Calculated results with some random noise added

monoclinic HfO2, magnesium in place of one hafnium atom beside a F_O substitution by approximate HSE06 (remark: the host may rearrange around F_O–Mg_Hf(+1)) -> energy of the +1/-1 transition above the valence band top 0.96 eV
4H-SiC, first-neighbour pair formed by the V_Si defect and the Sc-on-Si substitution by approximate HSE06 (remark: Sc_Si–v_Si(-3) can rearrange into a lower defect; Sc_Si–v_Si(-4) may not be converged; Sc_Si–v_Si can rearrange into a lower defect) -> -3/-4 charge-state transition energy above the VBM 3.21 eV